ScAs3S6 (space group C2) by ML-r²SCAN+rVV10 => shear modulus 13.9 GPa
cobalt yttrium arsenide CoY2As3 (space group Imm2) by ML-DFT (r2SCAN) => shear modulus 42.8 GPa